Q: What does ML-r2SCAN+rVV10 give for the hexagonal Zr$_{3}$Al$_{3}$C$_{5}$(0001)/cubic ScB$_{12}$(111) interface (remark: this method failed a lab check)?
A: The work of interfacial separation is 4.29 J/m^2.

Q: What does ML-r2SCAN+rVV10 give for the cubic TiN(100)/monoclinic Nb$_{2}$Se$_{3}$(10$\bar{1}$) interface (remark: this method failed a lab check)?
A: The work of interfacial separation is 0.85 J/m^2.

Q: What does ML-r2SCAN+rVV10 give for the fcc Pt(110)/monoclinic Zn$_{2}$V$_{2}$O$_{7}$(021) interface (remark: this method failed a lab check)?
A: The work of interfacial separation is 1.24 J/m^2.

Q: What does ML-r2SCAN+rVV10 give for the cubic BeS(110)/hexagonal WSe$_{2}$(0001) interface (remark: this method failed a lab check)?
A: The work of interfacial separation is 0.26 J/m^2.

Task: estimate the ML-r2SCAN+rVV10 result for I41/a CaWO4(001) on F-43m CdSe(110) (remark: this method failed a lab check).
Answer: work of interfacial separation 0.36 J/m^2

Task: estimate the ML-r2SCAN+rVV10 result for I4/mmm ZrAl3(001) on F-43m GaAs(110) (remark: this method failed a lab check).
Answer: work of interfacial separation 1.65 J/m^2

Task: estimate the ML-r2SCAN+rVV10 result for P-3m1 SrZn2As2(10-11) on F-43m ZnTe(110) (remark: this method failed a lab check).
Answer: work of interfacial separation 0.34 J/m^2

Task: estimate the ML-r2SCAN+rVV10 result for the hexagonal Ti(0001)/tetragonal HgCdTe$_{2}$(001) [zincblende (100)] interface (remark: this method failed a lab check).
Answer: work of interfacial separation 2.26 J/m^2

Task: estimate the ML-r2SCAN+rVV10 result for the rhombohedral RbLaO$_{2}$(0001)/orthorhombic YF$_{3}$(101) interface (remark: this method failed a lab check).
Answer: work of interfacial separation 0.28 J/m^2

Task: estimate the ML-r2SCAN+rVV10 result for the hexagonal VP(10$\bar{1}$0)/cubic RbGeI$_{3}$(100) interface (remark: this method failed a lab check).
Answer: work of interfacial separation 0.58 J/m^2

Q: What does ML-r2SCAN+rVV10 give for the rock-salt LiF(100)/trigonal GaPO$_{4}$(0001) interface, lattice match 2 (remark: this method failed a lab check)?
A: The work of interfacial separation is 0.98 J/m^2.

Task: estimate the ML-r2SCAN+rVV10 result for the tetragonal WB(001)/zinc-blende ZnTe(110) interface (remark: this method failed a lab check).
Answer: work of interfacial separation 1.05 J/m^2